1. Nb3Pb on InAlP2(001): ML-r2SCAN with HSE06 band edges (remark: this method failed a lab check) electron barrier height 1.05 eV
2. AlGaN2(0001)/Be4B interface: ML-r2SCAN with HSE06 band edges (remark: this method failed a lab check) electron barrier height 0.67 eV